Estimated by a model fitted to DFT

Within ML-predicted r2SCAN, the interstitial N atom [-3] in HfO2 [P21/c] (monoclinic) is found to have a migration barrier of 2.29 eV.